ML estimates (not calculations).

ML-r2SCAN+rVV10 with HSE06 band edges run on BiVO4 (010) [C2/c] on Cu2ZnSnS4 (001) [I-4] finished: conduction offset (film less substrate) = -0.37 eV
ML-r2SCAN meta-GGA run on In4PtAg3 [Pm] finished: resistivity times mean free path along best axis = 12.2 ×10⁻¹⁶ Ω m²
ML-r2SCAN with spin–orbit coupling run on Cs2P2S6 [Immm] finished: conduction spin splitting = 0.0 meV
ML-r2SCAN+rVV10 run on Ca (001)–ε-TaN-type TaN (11−20) interface (remark: this method failed a lab check) finished: work of adhesion (at most twice the metal's surface energy) = 1.09 J/m²
ML-r2SCAN meta-GGA run on Co2Pd5 [C2/m] finished: magnon bandwidth = 309 meV
ML-r2SCAN+rVV10 run on NiRh3Se8 [C2/m] finished: magnetisation = 0.024 T
ML-r2SCAN meta-GGA run on Sr2Mg2SnSi [P4mm] finished: Debye temperature = 315 K
ML-r2SCAN with spin–orbit coupling run on CuMg12BS14 [P1] finished: conduction spin splitting = 0.0 meV
ML-r2SCAN meta-GGA run on KThPt4 [R32] finished: unscreened plasma energy of free electrons = 2.96 eV
ML-r2SCAN meta-GGA run on ScMgCuZn [F-43m] finished: cohesive energy with spin-orbit coupling = 3.02 eV/atom
ML-r2SCAN meta-GGA run on LaInAl3 [Imma] finished: mean interband ε2 from 800 to 2500 nm = 56.7
ML-r2SCAN shifted to the HSE06 gap run on Ac4AsPH4I2 [I-4m2] finished: direct absorption at 589 nm = 0.1 per μm